Rough figures, taken from calculations and perturbed at random

* α-quartz SiO2, Sn at a site normally held by Si with Ge at a site normally held by Si as its nearest neighbour: approximate HSE06 (remark: the host may rearrange around Ge_Si–Sn_Si(-2); a lower state of Ge_Si–Sn_Si(-2) may be missing) binding energy (positive if they attract) (Ge_Si(-1) + Sn_Si(-1) → Ge_Si–Sn_Si(-2)) 1.19 eV
* Hf0.5Zr0.5O2 in hafnia's polar orthorhombic form, with Hf and Zr in alternate (001) planes, nearest-neighbour configuration of substitutional F on the O site and one H atom in an interstitial position: approximate HSE06 binding energy in the neutral charge state 2.72 eV
* monoclinic HfO2, F on O's site next to interstitial H: approximate HSE06 energy of the 0/-2 transition above the valence band top 5.53 eV
* In2O3 (space group Ia-3), diffusing Mo interstitials carrying total charge +6, bixbyite: approximate r2SCAN (remark: r2SCAN's barrier changed by -0.56 eV from the smaller supercell to the larger, so it may not be converged in the cell's size; In r2SCAN another form that isn't compact lies up to 0.7 eV below the one that the barrier counts from; The lowest form's or the saddle's largest moves, in the smaller cell and then in HSE06, add up to over 0.8 Å, so HSE06's value is less sure) migration barrier (in all three dimensions) 2.63 eV
* m-ZrO2, nearest-neighbor pair of Sc in place of one Zr atom and N on the O site: approximate HSE06 (remark: N_O–Sc_Zr(+4) may not be converged; the host may rearrange around Sc_Zr(+1)) binding energy evaluated at the host's own trapped hole's level 0.55 eV
* wurtzite GaN, one C atom in place of a host N atom next to the In-on-Ga substitution: approximate HSE06 (remark: C_N–In_Ga(+5) may not be converged) +5/+3 level relative to the VBM 0.4 eV
* 4H-SiC, nearest-neighbor pair of scandium replacing a silicon atom and substitutional chlorine on the carbon sublattice: approximate HSE06 binding energy of the complex formed via Cl_C(+1) + Sc_Si(-1) → Cl_C–Sc_Si(0) 1.26 eV
* monoclinic Ga2O3, C at an O site: approximate HSE06 ε(-1/-2) − E_V 4.13 eV
* C (space group Fd-3m), Sn migration by the interstitial mechanism, diamond-cubic, charge +2: approximate r2SCAN (remark: r2SCAN's barrier changed by -0.55 eV from the smaller supercell to the larger, so it may not be converged in the cell's size; In r2SCAN a form with the displaced host atom further from the guest, or the host further rearranged, lies up to 0.5 eV below the lowest compact form) diffusion barrier (in all three dimensions) 3.72 eV
* bulk 2H-MoS2, interstitial Na atom with charge +1: approximate r2SCAN (remark: r2SCAN's barrier changed by -0.16 eV from the smaller supercell to the larger, so it may not be converged in the cell's size) kinetic barrier to long-range diffusion (within the (0 0 1) plane) 0.78 eV
* Al2O3 (space group C2/m), Mg migration by the interstitial mechanism, θ-phase, charge +2: approximate HSE06 diffusion barrier (along [0 1 0]) 0.47 eV
* zinc-blende GaAs, Be on Ga's site next to interstitial Li: approximate HSE06 binding energy with the Fermi level at the valence band's top 0.24 eV
* cubic BAs, extra H atom between lattice sites next to C on the As sublattice: approximate HSE06 energy lowering upon pairing, C_As(-1) + H_i(0) → C_As–H_i(-1) 1.78 eV
* beta-Si3N4 (space group P63/m), Hf on Si's site next to Mg on Si's site: approximate HSE06 (remark: the host may rearrange around Hf_Si–Mg_Si(+1)) binding energy of the pair in charge state +1 0.78 eV
* rhombohedral LaAlO3, Mg on Al's site next to a vacancy of O: approximate HSE06 E_B (neutral) 4.09 eV
* InGaZnO4 (space group P2/m), substitutional Zn on the Ga sublattice, an ordered alloy: approximate HSE06 0/-1 level relative to the VBM 0.74 eV
* silicon, N_Si substitutional defect immediately neighbouring the Au_Si substitutional defect: approximate HSE06 thermodynamic charge transition level (+1/0) from the valence band 0.01 eV